Surrogate-model predictions

formula	symmetry	case	method	remark	result
m-HfO2	-	first-neighbour pair formed by one La atom in place of a host Hf atom and a single Fe interstitial	estimated HSE06	shallow levels aren't counted	+3/+2 thermodynamic level below the CBM 4.67 eV
rutile SnO2	P42/mnm	single Ca atom replacing Sn as a nearest neighbour of B on the Sn sublattice	ML-estimated HSE06	shallow levels aren't counted	CBM-referenced depth of ε(0/-1) 1.79 eV
sapphire (Al2O3)	-	Ag on Al's site next to Be on Al's site	ML-HSE06	shallow levels aren't counted	ε(+1/0) measured down from the conduction band edge 7.23 eV
rhombohedral LaAlO3	-	Mo at a site normally held by La adjacent to a vacancy left by a missing O atom	ML-predicted HSE06	shallow levels aren't counted	energy of the +2/+1 transition below the conduction band bottom 1.86 eV
cubic BAs	-	Be_B-K_B pair	ML-predicted HSE06	shallow levels aren't counted	transition level below conduction band (0/-1) 1.49 eV
wurtzite ZnO	-	titanium in place of one zinc atom next to a potassium interstitial	ML-estimated HSE06	shallow levels aren't counted	ε(+2/+1) measured down from the conduction band edge 0.19 eV
β-Ga2O3	-	Be at an interstitial site directly beside the C_Ga substitutional defect	ML-predicted HSE06	shallow levels aren't counted	CBM-referenced depth of ε(+3/+1) 0.96 eV
wurtzite GaN	P63mc	C on N's site next to interstitial vanadium (V, which isn't a vacancy)	ML-estimated HSE06	shallow levels aren't counted	(2+/+) CTL below the CBM 1.23 eV
monoclinic ZrO2	-	indium on the zirconium site paired with silicon at a zirconium site	surrogate HSE06	shallow levels aren't counted	depth of the -1/-2 level below the CBM 0.22 eV
wurtzite AlN	-	nearest-neighbor pair of Ga on the Al site and an As atom occupying a N site	estimated HSE06	shallow levels aren't counted	+2/+1 level below the conduction band minimum 4.88 eV
β-Si3N4	-	Be_i-H_i complex	ML-HSE06	shallow levels aren't counted	energy of the +3/+1 transition below the conduction band bottom 4.61 eV
hexagonal La2O3	-	complex of an extra, interstitial C atom and a F interstitial	estimated HSE06	shallow levels aren't counted	E_C − ε(+3/+1) 2.36 eV